{"formula": "Ca3MnNb3C8", "sg": "R-3m", "xc": "ML-hybrid DFT (HSE06)", "predicted band-gap energy [eV]": 0.00}
{"formula": "a-As15Ge36Se49", "xc": "ML-r2SCAN+rVV10", "remark": "a learned potential made the glass", "energy of formation ΔEf [eV/atom]": -0.11}
{"formula": "CuZn (110)/single-layer tin disulfide contact", "xc": "ML-r2SCAN+rVV10", "ideal work of separation (unrelaxed) [J m⁻²]": 4.73}
{"formula": "amorphous Hf42La38Si20 oxide", "xc": "ML-DFT (r2SCAN)", "remark": "a learned potential made the glass", "static dielectric constant": 17.8}